Estimates, from a fitted model

PuKCs$_{2}$Cl$_{6}$ -> ML-estimated formation enthalpy: -2.32 eV/atom